Estimated by a model fitted to DFT

[estimated r2SCAN+rVV10] half-Heusler LiZnP(110) deposited on orthorhombic BiInO3(010): ideal work of separation (W_sep) = 1.3 J m⁻²